Compound  Symmetry  Method  Estimated VBM–CBM gap [eV]
Mg2Te3  P43212  ML-r²SCAN+rVV10  1.70
Sc$_3$TaPRu$_4$  Im$\bar{3}$m  ML-SCAN  0.00
Fe$_{22}$Ni$_{15}$Ir$_{21}$  C2/m  ML-DFT-r2SCAN  0.00
Mg$_3$Ni$_3$PdO$_8$  R$\bar{3}$m  ML-r²SCAN+U  2.11